Surrogate-model predictions for known or invented materials (not calculations):

## SeO<sub>3</sub> (space group R-3c, no. 167), interstitial H atom
ML-HSE06 results
remark: further charges may be stable
(+1/0) level relative to the valence band maximum: 2.43 eV

## ML SnS<sub>2</sub> in contact with Al(100)
ML-r2SCAN+rVV10 results
W<sub>ad</sub> (unrelaxed): 7.55 J/m^2

## YNiSi (space group I41md), Ni and Si on each other's sites, charge: 0
ML-r2SCAN results
formation energy of a close antisite pair: 1.07 eV

## Hf2MnGa4Co4CuIr4 (space group R-3m)
ML-r2SCAN results
estimated electronic band gap: 0.00 eV

## amorphous W<sub>29</sub>Co<sub>24</sub>Cr<sub>14</sub>B<sub>33</sub>
ML-r2SCAN results
remark: a learned potential made the glass; the modulus is about 15% above a fully relaxed glass's
Young's modulus: 251 GPa

## Rb<sub>2</sub>CrSe<sub>3</sub> (space group C2/m, no. 12), (31-1) facet
ML-r2SCAN+rVV10 results
surface energy: 0.25 J/m^2

## junction between GaAsSb (Sb fraction 0.8125) and HgCdS (Hg fraction 0.25) (substrate: InP(001))
ML-HSE06+SOC results
remark: this method failed a lab check
conduction-band edge of Hg<sub>0.25</sub>Cd<sub>0.75</sub>S above that of GaAs<sub>0.1875</sub>Sb<sub>0.8125</sub>: -0.82 eV

## Hf2BeB3 (space group Fmmm)
ML-r2SCAN results
mean linear CTE at 300 K: 5.6 ppm/K

## LaAl0.25Sc0.75O3/NaSbO3 on K0.5Ag0.5NbO3(001)
an ML model of a dielectric-dependent hybrid+SOC results
remark: this method failed a lab check
valence-band edge of LaAl<sub>0.25</sub>Sc<sub>0.75</sub>O<sub>3</sub> above that of NaSbO<sub>3</sub>: 0.62 eV

## TiGeTe bilayer
ML-r2SCAN+rVV10 results
remark: this method failed a lab check
work of adhesion (W<sub>ad</sub>): 0.462 J/m^2

## Fe4ZnAlSn2 (space group P-6m2)
ML-r2SCAN results
shear modulus of elasticity: 56 GPa

## AlN(000-1) with an YPb<sub>3</sub> overlayer
ML-r2SCAN with HSE06 band edges results
remark: this method failed a lab check
n-type barrier height: 2.40 eV